ML-DFT (r2SCAN) gives the (0001) surface of RaHfV2O8 (P-3m1) (from the bulk band edges) an ionization potential (IP) of 5.8 eV.
ML-DFT (r2SCAN) predicts that Cd2SeTe(110) with a Rh2Sb overlayer has an interface energy of 0.7 J m-2.
ML-r2SCAN+rVV10 with HSE06 band edges predicts that an orthorhombic CsS(011)/β-Ag2MoO4(110) heterostructure has a band offset VBM(CsS) − VBM(Ag2MoO4) of 1.1 eV.
ML-r2SCAN+rVV10 predicts that bilayer MgGa2Te4 (remark: this method failed a lab check) has a W_sep of 0.24 J m-2.
ML-hybrid DFT (HSE06) predicts that ordered Cs1.5K0.5O3 (I4/mmm) has an estimated Eg of 1.0 eV.
ML-r2SCAN with HSE06 band edges gives diamond(100) with a Hf2Cu overlayer (remark: this method failed a lab check) an n-type Schottky barrier height of 4.0 eV.
ML-DFT (r2SCAN) predicts that Ag1 S10 Sm3 Sn1 Tm2 (P-1) has a static εr of 19.
ML-r2SCAN+rVV10 predicts that the (021) As4 Ba4 Sr1 surface (Cmce) (from the bulk band edges) has an ionization potential (IP) of 2.6 eV.
ML-DFT (r2SCAN) predicts that ordered Sr3Mg0.5Zn0.5 (I4/mmm) has an estimated Eg of 0.0 eV.
an ML model of a dielectric-dependent hybrid+SOC predicts that the SrSnO3/NaSbO3 heterojunction on a (001) AgTaO3 substrate (remark: this method failed a lab check) has a band offset VBM(SrSnO3) − VBM(NaSbO3) of 0.1 eV.
ML-r2SCAN+rVV10 predicts that the (10-11) surface of LiSr2CuSb2 (P-6m2) has a γ_surf of 0.9 J m-2.
ML-r2SCAN+U gives Mg1 Ni1 O5 Rh2 (Pmmm) a heat of formation of -1.4 eV/atom.